A fitted model's guesses for known or invented materials.

With ML-r2SCAN meta-GGA, we obtain for triclinic RuPd5Fe3V24Mn3 [P-1, No. 2] a ρ of 7.64 g/cc. Calculations on Na2ThMg2B4H20N6 [P-1] with ML-r2SCAN meta-GGA yield a ρ of 2.36 g/cc. With ML-r2SCAN meta-GGA, we obtain for tetragonal Pd3AgHf8 [P4/mmm, No. 123] a ρ of 13.2 g/cc. With ML-r2SCAN+rVV10, we obtain for cubic Cs8TeO [Fm-3m, No. 225] a ρ of 3.09 g/cc. With ML-r2SCAN+rVV10, we obtain for rhombohedral TaSnCaNaN4 [R3m, No. 160] a ρ of 6.58 g/cc. With ML-r2SCAN meta-GGA, we obtain for monoclinic Co48Si23C [Pm, No. 6] a ρ of 7.65 g/cc. With ML-r2SCAN meta-GGA, we obtain for monoclinic La6Mn2P12IrPt9 [C2/m, No. 12] a ρ of 9.8 g/cc. Calculations on CsAcTe2 [R-3m] with ML-r2SCAN+rVV10 yield a ρ of 5.57 g/cc.